A fitted model's guesses for real and hypothetical materials

ML-DFT-r2SCAN gives amorphous Te39Ti35Nb26 oxide (remark: a learned potential made the glass) a DC dielectric constant of 25.

ML-DFT-r2SCAN predicts that Pb₀.₄₆Te₀.₃₇Sb₀.₁₇ glass (remark: a learned potential made the glass) has a DC dielectric constant of 37.

ML-DFT-r2SCAN gives amorphous Si69Mg31 oxynitride with 66% N (remark: a learned potential made the glass) a DC dielectric constant of 9.

ML-DFT-r2SCAN predicts that amorphous Mo83Ca17 oxynitride with 35% N (remark: a learned potential made the glass) has a DC dielectric constant of 19.

ML-DFT-r2SCAN gives Y₀.₅₉La₀.₂₂Nb₀.₁₉O₁.₆₉ glass (remark: a learned potential made the glass) a DC dielectric constant of 22.

ML-DFT-r2SCAN gives amorphous Ge33Te48Se19 (remark: a learned potential made the glass) a DC dielectric constant of 20.

ML-DFT-r2SCAN gives S₀.₆₂Te₀.₂₂Ge₀.₁₆ glass (remark: a learned potential made the glass) a DC dielectric constant of 10.

ML-DFT-r2SCAN gives titanium zirconium aluminum oxynitride glass (Ti₀.₄₅Zr₀.₃₂Al₀.₂₃O₀.₇₅₄N₀.₇₅₄) (remark: a learned potential made the glass) a DC dielectric constant of 27.

ML-DFT-r2SCAN predicts that amorphous Sn81Ge19 oxide (remark: a learned potential made the glass) has a DC dielectric constant of 14.

ML-DFT-r2SCAN predicts that Zn₀.₄₉In₀.₄₅Hf₀.₀₆O₁.₂₉ glass (remark: a learned potential made the glass) has a DC dielectric constant of 15.

ML-DFT-r2SCAN predicts that amorphous Si77B12Al8La3 oxynitride with 43% N (remark: a learned potential made the glass) has a DC dielectric constant of 6.5.

ML-DFT-r2SCAN gives La₀.₆₆Al₀.₁₈Si₀.₁₆O₁.₅₈ glass (remark: a learned potential made the glass) a DC dielectric constant of 19.

ML-DFT-r2SCAN gives Se₀.₄₆Te₀.₂₄Sb₀.₁₆Ge₀.₁₄ glass (remark: a learned potential made the glass) a DC dielectric constant of 18.

ML-DFT-r2SCAN gives silicon boron oxynitride glass (Si₀.₇₃B₀.₂₇O₀.₃₅₄N₁.₀₀₇) (remark: a learned potential made the glass) a DC dielectric constant of 6.8.

ML-DFT-r2SCAN gives amorphous B41La32Al27 oxide (remark: a learned potential made the glass) a DC dielectric constant of 12.

ML-DFT-r2SCAN gives silicon boron oxynitride glass (Si₀.₈₂B₀.₁₈O₀.₈₅₈N₀.₇₀₂) (remark: a learned potential made the glass) a DC dielectric constant of 5.4.

ML-DFT-r2SCAN predicts that Ta₀.₈₈Lu₀.₁₂O₂.₃₈ glass (remark: a learned potential made the glass) has a DC dielectric constant of 18.

ML-DFT-r2SCAN predicts that As₀.₃₅Nb₀.₃₁Se₀.₁₉Ge₀.₁₅ glass (remark: a learned potential made the glass) has a DC dielectric constant of 18.

ML-DFT-r2SCAN gives Hf₀.₅₄Ti₀.₄₄Ta₀.₀₂O₂.₀₁ glass (remark: a learned potential made the glass) a DC dielectric constant of 23.

ML-DFT-r2SCAN gives Al₀.₈₄La₀.₁₆Ox glass (remark: a learned potential made the glass) a DC dielectric constant of 11.

ML-DFT-r2SCAN gives Ga₀.₅₇S₀.₂₇Te₀.₁₆ glass (remark: a learned potential made the glass) a DC dielectric constant of 16.

ML-DFT-r2SCAN gives amorphous S22Ge46Ga16Se16 (remark: a learned potential made the glass) a DC dielectric constant of 18.

ML-DFT-r2SCAN predicts that amorphous Ta47Ti46Nb7 oxide (remark: a learned potential made the glass) has a DC dielectric constant of 24.

ML-DFT-r2SCAN predicts that Te₀.₄₄Se₀.₃₁Ge₀.₂₅ glass (remark: a learned potential made the glass) has a DC dielectric constant of 16.

ML-DFT-r2SCAN predicts that silicon boron oxynitride glass (Si₀.₇₄B₀.₂₆O₁.₂₉₁N₀.₃₈₆) (remark: a learned potential made the glass) has a DC dielectric constant of 4.4.

ML-DFT-r2SCAN predicts that aluminum hafnium oxynitride glass (Al₀.₅₂Hf₀.₄₈O₁.₆₁₃N₀.₀₈₅) (remark: a learned potential made the glass) has a DC dielectric constant of 14.

ML-DFT-r2SCAN gives Te₀.₅₂Ti₀.₃₇Nb₀.₀₅Bi₀.₀₆O₂ glass (remark: a learned potential made the glass) a DC dielectric constant of 25.

ML-DFT-r2SCAN gives Zr₀.₅₁Mg₀.₃Hf₀.₁₉O₁.₇ glass (remark: a learned potential made the glass) a DC dielectric constant of 20.

ML-DFT-r2SCAN gives amorphous Mg43B36Si21 oxynitride with 20% N (remark: a learned potential made the glass) a DC dielectric constant of 7.2.

ML-DFT-r2SCAN gives Na₀.₇₈Mg₀.₂₂O₀.₆₁ glass (remark: a learned potential made the glass) a DC dielectric constant of 9.

ML-DFT-r2SCAN gives amorphous Nb36La35Al29 oxide (remark: a learned potential made the glass) a DC dielectric constant of 19.

ML-DFT-r2SCAN gives amorphous La48Pb26Hf17Si9 oxide (remark: a learned potential made the glass) a DC dielectric constant of 22.